Predictions of a model fitted to DFT for real and hypothetical materials:

Formula; Space group; Theory; Remark; Result
tetragonal RhIr4; P4/mmm, No. 123; ML-r²SCAN+rVV10; -; plasma frequency 9.4 eV
SiO2 covered by PdIn; -; ML-DFT-r2SCAN; a learned potential made the glass; unrelaxed work of separation 0.1 J/m²
amorphous Hf78Ag22 oxide; -; ML-r²SCAN+rVV10; a learned potential made the glass; formation energy -3.3 eV/atom
orthorhombic Sr3Ga3Al8; Immm, No. 71; ML-DFT-HSE06; -; estimated band gap 0.0 eV
hexagonal SrCa5As4; P63/mmc, No. 194; ML-r²SCAN+rVV10; -; mean electron effective mass 0.7 m_e
Hg0.6875Zn0.25Cd0.0625Te–ZnxMg1−xTe (x = 0.375) heterointerface grown on CdTe(001); -; ML-HSE06+SOC; this method failed a lab check; hole barrier from the first layer into the second 0.7 eV
ZnGaTe3P2; P-1; ML-r²SCAN+rVV10; -; shear modulus 15 GPa
orthorhombic Be7Si2O11; C222, No. 21; ML-DFT-r2SCAN; -; estimated band gap 7.2 eV